Estimated by a model fitted to DFT

Compound; Case; Theory; Remark; Result
ZnS; W atom at an interstitial site [+1], zinc-blende; surrogate HSE06; -; energy barrier for diffusion (excluding formation) 1.1 eV
polar orthorhombic HfO2; As_Hf-Sr_Hf complex; estimated HSE06; shallow levels aren't counted; transition level above valence band (-1/-3) 3.78 eV